Machine-learned estimates follow: all values approximate what the named method would give, and none is a calculation or measurement. Some random noise has been added.

Going by estimated r2SCAN, the segregation energy per dopant atom for the Ca (fcc)/SiGe(110) interface with In substituting for Si (remark: an idealized interface) should be -0.5 eV.
For one Mg atom in place of a host Si atom at an interface site in the Cr/Si(001) stack (remark: an idealized interface), we find the estimated r2SCAN solute segregation energy (energy with the dopant at its preferred interface site less that with it in the semiconductor) to be -3.2 eV.
Within estimated r2SCAN, the bulk-to-interface segregation energy for the amorphous Ba0.8La0.2O1.1/Si(001) heterointerface hosting the O_i defect (remark: an idealized interface; a learned potential made the glass) comes to -1.1 eV.
For the Y2C/Si(001) interface with an extra Pt atom between lattice sites (remark: an idealized interface), the segregation energy (best interface site versus semiconductor bulk, negative values favour pile-up) at the estimated r2SCAN level of theory is about -3.20 eV.
In estimated r2SCAN, the interface segregation energy associated with an interface between Hf5Ge3 (Mn5Si3 type) and Si(110) containing an extra Hf atom between lattice sites (remark: an idealized interface) is -3.9 eV.
Checked the estimated r2SCAN dopant segregation energy (positive if the dopant prefers the semiconductor interior to every interface site) for H at an interstitial site at the boundary between Si(110) and a film of W (remark: an idealized interface) and got -1.25 eV.
Checked the estimated r2SCAN solute segregation energy (energy with the dopant at its preferred interface site less that with it in the semiconductor) for an extra Zr atom between lattice sites at the buried interface of Pt-covered Si(001) (remark: an idealized interface) and got -3.53 eV.
What does estimated r2SCAN give for the segregation energy (best interface site versus semiconductor bulk, negative values favour pile-up) of an interface between ReSi and SiGe(001) containing the C interstitial (remark: an idealized interface)? -2.3 eV.
With estimated r2SCAN, the best-site segregation energy for C substituting for Si at the interface between Ni2Ga3 and Si(110) (remark: an idealized interface) is -0.8 eV.
The table lists the estimated r2SCAN segregation energy for the Ga-on-Ge substitution at the interface that Ge(111) forms with Mo3Ge (remark: an idealized interface) as -0.63 eV.
For an interstitial F atom sitting between the Nb3Ge film and the Ge(110) surface (remark: an idealized interface), the segregation energy (best interface site versus semiconductor bulk, negative values favour pile-up) at the estimated r2SCAN level of theory is about -0.81 eV.
Within estimated r2SCAN, the segregation energy (minimum dopant energy over interface sites minus its energy within the semiconductor) for substitutional As on the Si site placed at the Pd-on-Si(111) interface (remark: an idealized interface) comes to about -0.5 eV.
Estimated r2SCAN | the Al interstitial at the interface of Mo3Ga on Si(111) (remark: an idealized interface) | segregation energy (energy change on moving the dopant from inside the semiconductor to its most stable interface site) | -2.3 eV
In estimated r2SCAN, the best-site segregation energy (interface minus semiconductor interior) associated with the P_Si substitutional defect at the interface of Zr2Si on Si(111) (remark: an idealized interface) is -1.1 eV.
